Estimates for ideal, clean interfaces

Within ML-r2SCAN+rVV10, the SrMg2Bi2(10-11) [P-3m1]/CsCuO(010) [Cmcm] interface is found to have a work of separation of 0.52 J/m².
Within ML-r2SCAN+rVV10, the NiAs(10-11) [P6_3/mmc]/TiSi2(021) [Cmcm] interface is found to have a work of separation of 2.49 J/m².
Within ML-r2SCAN+rVV10, P21/c MoO2(010) on Pm-3m CuAu3(111) is found to have a work of separation of 1 J/m².
Within ML-r2SCAN+rVV10, the Nb3B2(110) [P4/mbm]/Lu2SiO5(20-1) [C2/c] interface (remark: this method failed a lab check: work of separation) is found to have a work of separation of 1.78 J/m².
the Ba2ZnBi2(011) [Ibam]/KNdS2(0001) [R-3m] interface was studied in ML-r2SCAN+rVV10, where its work of separation equals 0.42 J/m².
the VN(100) [Fm-3m]/Na2Te(110) [Fm-3m] interface was studied in ML-r2SCAN+rVV10 (remark: this method failed a lab check: work of separation), where its work of separation equals 0.45 J/m².
the Ti3SiC2(0001) [P6_3/mmc]/BaSb2O6(10-11) [P-31m] interface was studied in ML-r2SCAN+rVV10 (remark: this method failed a lab check: work of separation), where its work of separation equals 4.61 J/m².
the Zr(10-10) [P6_3/mmc]/Sc4C3(100) [I-43d] interface was studied in ML-r2SCAN+rVV10 (remark: this method failed a lab check: work of separation), where its work of separation equals 3.12 J/m².